Estimates from a network trained on simulations for known or invented materials (not simulated directly):

Tl4GeS4 (space group Cc) | ML-r2SCAN+rVV10 and r2SCAN | maximum polar-mode LO frequency ω_LO: 394 1/cm